* MgCs2H4 in I4/mmm, magnesium on the cesium site: ML-DFT-HSE06 (remark: further charges may be stable) (0/-1) CTL above the VBM 3.19 eV
* ZrCoBi (110) grown on AgGaTe2 (101): ML-r2SCAN+rVV10 (remark: this method failed a lab check) separation work 1.40 J/m^2